Crystal, Space group, Functional, Remark, Predicted band gap [eV]
As3BBa3, Cmce, ML-DD-r2SCANH with spin-orbit coupling, -, 1.37
Mg8N12NbTa3, P1, ML-HSE06, -, 2.18
PbGa4Si5O18, Pm, ML-G0W0 with spin-orbit coupling, -, 5.13
C13H10Br2F2O, C2/c, ML-HSE06, -, 4.31
SiGe2As4, C2221, an ML model of an optimally tuned hybrid with spin-orbit coupling, -, 0.82
P3PdS7Se, R3, ML-HSE06, -, 0.57
As3Ba2InO11, P21/c, ML-GW (G0W0 from r2SCAN), -, 6.20
BaCuO5Sm2, P4/mbm, ML-GW (G0W0 from r2SCAN), 4f levels left out, 3.12
AsBi2Li2RbS3Se3, Cm, ML-HSE06, -, 1.84
BaMo2O6, Pnnm, ML-HSE06, -, 0.58
TlNb6Se8, P-3, ML-HSE06, -, 0.00
K2NaLiMg2Cl8, P-1, ML-DD-r2SCANH with spin-orbit coupling, -, 8.83
CrNbSe4, Pmm2, ML-HSE06 with spin-orbit coupling, -, 0.00
I6K2Te, R-3, ML-HSE06, -, 2.48
C34H28N6O2, P-1, ML-GW (G0W0 from r2SCAN), -, 4.13
AuCrS2, R-3m, ML-HSE06, -, 1.93
NaAuSe3S, P21/m, ML-HSE06, -, 1.03
C2InKO6, R-3, an ML model of an optimally tuned hybrid with spin-orbit coupling, -, 7.39
BiO4Ti, P2/c, ML-HSE06, -, 1.30
Y3SbSe2, P-3m1, ML-HSE06, -, 0.00
AlBCaS4, P-1, ML-HSE06, -, 3.85
GeHfS3, R3c, ML-G0W0 with spin-orbit coupling, -, 1.74
N4NbZr3, Cmmm, ML-HSE06, -, 0.00
Au2SnF8, P-1, ML-HSE06, -, 3.25
B24CSi, P-4n2, ML-DD-r2SCANH, -, 2.60
C4F16Ga2P2S7Sn2, C2/c, ML-HSE06, -, 3.30
BiO(HCO3), C2/m, ML-HSE06, -, 4.67
Ti2RhSi2, C2/m, ML-HSE06, -, 0.00
Sb2O3, I213, ML-HSE06, -, 3.53
CsDyHgTe3, Cmcm, ML-HSE06, 4f levels left out, 1.68
InSe11Ta4Te, R-3m, ML-HSE06, -, 0.00
Ba3MgSi2, Ibam, an ML model of an optimally tuned hybrid, -, 0.39